Formula, Symmetry, Functional, Static dielectric constant ε_0
In4W2CON6, P3_1, ML-r2SCANh, 11.7
Ca2ZnBiAs, Cmc2_1, ML-r2SCAN and r2SCAN+rVV10, 19.4
MgPdGaF6, P312, ML-r²SCAN, 6.15
NaPr(SO4)2, Cmcm, ML-r²SCAN, 8.0
Ag2Ga2SeS3, C2, ML-r²SCAN, 9.5
Cu2MgS2, P-3m1, ML-r2SCAN and PBEsol+U, 15.6
Ba7Si2Ru8Se7O20, Cmcm, ML-r2SCAN and HSE06, 15.3
Mg6Mn3GeO12, P-6, "ML-r2SCAN+U, with HSE06's ε∞", 11.9